Machine-learning estimates, not calculations

formula, method, remark, work of separation W_sep [J/m^2]
Pm-3m TaIr3(110) on top of I4/mmm Mn2Au(001), ML-r2SCAN+rVV10, -, 4.82
P-3m1 MgI2(0001) on top of F-43m BN(100), ML-r2SCAN+rVV10, -, 0.22
I-4 Zr3Te(100) on top of Cc Cu2SnS3(010), ML-r2SCAN+rVV10, this method failed a lab check: work of separation, 2.78
I4/mcm BaTe2(112) on R-3m RbPrSe2(10-11), ML-r2SCAN+rVV10, -, 0.45
P63/mmc Ru(10-11) on P4/mmm NbIr(101), ML-r2SCAN+rVV10, -, 5.67
film of Zn(0001) on 4H-type SiC(10−10), ML-r2SCAN+rVV10, this method failed its lab check, 2.01
film of Pb(001) on CoSi(001), ML-r2SCAN+rVV10, "this method has passed no lab check, and failed one on pairs that react", 1.54
Fm-3m TaC(100) on top of Fm-3m KH(100), ML-r2SCAN+rVV10, this method failed a lab check: work of separation, 0.68
F-43m HfPdSn(110) on Pa-3 MgSe2(110), ML-r2SCAN+rVV10, -, 2.43
P6_3/mmc Hf(10-10) on top of Fm-3m Ir(111), ML-r2SCAN+rVV10, -, 5.71
film of K(110) on V2O5(001), ML-r2SCAN+rVV10, this method failed a lab check: a work of adhesion's change between two substrates, 1.8
I4/mmm NbGa3(001) on top of Pnma Cd2GeAs4(001), ML-r2SCAN+rVV10, this method failed a lab check: work of separation, 1.5
F-43m InP(100) on R-3m KYS2(10-14), ML-r2SCAN+rVV10, -, 0.79
film of Ce(111) on La-ended La2SiO5(010), ML-r2SCAN+rVV10, this method failed a lab check: a work of adhesion's change between two substrates, 1.42
P6_3/mmc PdTe(0001) on top of Fm-3m Na2Te(110), ML-r2SCAN+rVV10, this method failed a lab check: work of separation, 0.8
R-3m PdCoO2(01-15) on top of Pmc2_1 ScAlN2(100) [wurtzite (11-20)], ML-r2SCAN+rVV10, this method failed a lab check: work of separation, 2.21
P6_3/mmc PtSn(10-10) on top of P6_3/mmc PtSb(10-10), ML-r2SCAN+rVV10, -, 2.16
Pnma SrRuO3(010) on top of I4/mcm Ta2B(001), ML-r2SCAN+rVV10, -, 6.57
P4_2/mnm CrO2(100) on top of F-43m ZnS(110), ML-r2SCAN+rVV10, this method failed a lab check: work of separation, 0.46
Cmcm ZrGe2(010) on top of Pnma Co2Si(001), ML-r2SCAN+rVV10, -, 3.85
P6_3/mmc PtSn(10-10) on top of Pm-3m YMg(100), ML-r2SCAN+rVV10, -, 2.72
Cmcm V2B3(111) on top of Fm-3m LaP(100), ML-r2SCAN+rVV10, this method failed a lab check: work of separation, 1.66
Fm-3m YH2(110) on Pm-3m TbHg(110), ML-r2SCAN+rVV10, -, 2.06
film of CoAl(110) on B-ended W2B(001), ML-r2SCAN+rVV10, "this method has passed no lab check, and failed one on pairs that react", 4.27